Machine-learning estimates, not calculations

film of rutile-type RuO2 (100) on cubic Bi4Si3O12 (110) | estimated r²SCAN+rVV10 (remark: this method failed a lab check: work of separation) | work of separation W_sep 1.17 J m⁻²
film of orthorhombic Y4C5 (100) on α-Ta (110) | estimated r²SCAN+rVV10 | work of separation W_sep 2.37 J m⁻²
film of cubic PrH2 (111) on hexagonal WC (10-11) | estimated r²SCAN+rVV10 | work of separation W_sep 2.77 J m⁻²
film of hexagonal MoP (0001) on α-Tl (10-11) | estimated r²SCAN+rVV10 | work of separation W_sep 2.45 J m⁻²
Pmmn Cu3Sn(001) on Cmc21 SrBi2Ta2O9(100) | estimated r²SCAN+rVV10 (remark: this method failed a lab check: work of separation) | work of separation W_sep 0.82 J m⁻²
P63/mcm Zr5Al3C(10-10) on Pm-3m ScF3(110) | estimated r²SCAN+rVV10 (remark: this method failed a lab check: work of separation) | work of separation W_sep 0.89 J m⁻²
Mo (110)/YF3 (001) (β-YF3 structure) interface | estimated r²SCAN+rVV10 (remark: this method failed a lab check: a work of adhesion's change between two substrates) | work of separation W_sep 0.88 J m⁻²
film of orthorhombic YGe3 (001) on monoclinic In6S7 (101) | estimated r²SCAN+rVV10 (remark: this method failed a lab check: work of separation) | work of separation W_sep 0.87 J m⁻²
film of trigonal MgI2 (01-11) on tetragonal Cu2HgGeS4 (110) | estimated r²SCAN+rVV10 | work of separation W_sep 0.29 J m⁻²
film of trigonal Sb2Te (0001) on body-centered cubic K (100) | estimated r²SCAN+rVV10 | work of separation W_sep 0.87 J m⁻²
film of cubic KCl (110) on tetragonal Ba3In2O6 (001) | estimated r²SCAN+rVV10 | work of separation W_sep 0.45 J m⁻²
Fm-3m ScSb(100) on I41/amd BaCu2O2(101) | estimated r²SCAN+rVV10 (remark: this method failed a lab check: work of separation) | work of separation W_sep 0.7 J m⁻²
film of L12 VRh3 (110) on tetragonal MnF2 (100) | estimated r²SCAN+rVV10 (remark: this method failed a lab check: work of separation) | work of separation W_sep 1.48 J m⁻²
film of hexagonal V2AlC (0001) on γ-Mg2GeO4 (111) | estimated r²SCAN+rVV10 (remark: this method failed a lab check: work of separation) | work of separation W_sep 3.85 J m⁻²
film of bct Pa (110) on cubic NbN (100) | estimated r²SCAN+rVV10 | work of separation W_sep 3.08 J m⁻²
film of rhombohedral Sb (0001) on fluorite-type DyH2 (110) | estimated r²SCAN+rVV10 | work of separation W_sep 0.72 J m⁻²
film of tetragonal Mo2B (211) on C49 ZrSi2 (010) | estimated r²SCAN+rVV10 | work of separation W_sep 4.28 J m⁻²
Fm-3m HfC(100) on R-3 Y6WO12(11-20) | estimated r²SCAN+rVV10 (remark: this method failed a lab check: work of separation) | work of separation W_sep 1.04 J m⁻²
P6/mmm FeSn(0001) on P63/mmc La(0001) | estimated r²SCAN+rVV10 | work of separation W_sep 2.53 J m⁻²
film of A15 W (111) on InSe (0001) (P6_3/mmc) | estimated r²SCAN+rVV10 (remark: this method failed a lab check: work of separation) | work of separation W_sep 2.28 J m⁻²
film of hexagonal close-packed Os (0001) on orthorhombic CuSbS2 (001) | estimated r²SCAN+rVV10 (remark: this method failed a lab check: work of separation) | work of separation W_sep 2.19 J m⁻²
film of cubic TbHg (110) on tetragonal SrMoO4 (001) | estimated r²SCAN+rVV10 (remark: this method failed a lab check: work of separation) | work of separation W_sep 1.4 J m⁻²
film of tetragonal NbP (001) on rock-salt NiO (100) | estimated r²SCAN+rVV10 (remark: this method failed a lab check: work of separation) | work of separation W_sep 1.6 J m⁻²
I41/amd Mo2N(101) on C2/m Ga4GeO8(001) | estimated r²SCAN+rVV10 (remark: this method failed a lab check: work of separation) | work of separation W_sep 2.91 J m⁻²
R-3m Ba3Nb2O8(0001) on Cmcm SnSe(010) | estimated r²SCAN+rVV10 | work of separation W_sep 0.35 J m⁻²
film of t-HfO2 (001) on rhombohedral NaErS2 (10-14) | estimated r²SCAN+rVV10 | work of separation W_sep 0.71 J m⁻²
film of hexagonal Hf (10-11) on chalcopyrite-type CuPN2 (110) | estimated r²SCAN+rVV10 (remark: this method failed a lab check: work of separation) | work of separation W_sep 4.81 J m⁻²
film of tetragonal TaP (103) on tetragonal ZnF2 (110) | estimated r²SCAN+rVV10 (remark: this method failed a lab check: work of separation) | work of separation W_sep 0.62 J m⁻²
Pm-3n Mo3Ga(100) on P63/mmc V2AlC(0001) | estimated r²SCAN+rVV10 | work of separation W_sep 5.16 J m⁻²
film of L12 TmIn3 (111) on A15 Cr3Si (110) | estimated r²SCAN+rVV10 | work of separation W_sep 3.26 J m⁻²
Sb (0001)/RuO2 (110) (rutile structure) interface | estimated r²SCAN+rVV10 (remark: this method has passed no lab check, and failed one on pairs that react) | work of separation W_sep 1.03 J m⁻²
film of rhombohedral BaSiF6 (11-20) on monoclinic V2O5 (001) | estimated r²SCAN+rVV10 | work of separation W_sep 0.15 J m⁻²